ML-DFT (r2SCAN) predicts that Mn2Co5Ir2 in P-1 has a daylight through a 10 nm film of 16.0 %. ML-DFT (r2SCAN) gives AuRu$_6$Fe$_5$VAl in P2/m a spin polarisation of current of 20 %. ML-r2SCAN+U predicts that MoMnMg$_2$O$_6$ in Cc has a distance to the next conduction band of its spin of 0.18 eV. ML-hybrid DFT (HSE06) predicts that In$_2$S$_5$ in I4/m has a birefringence of 0.355.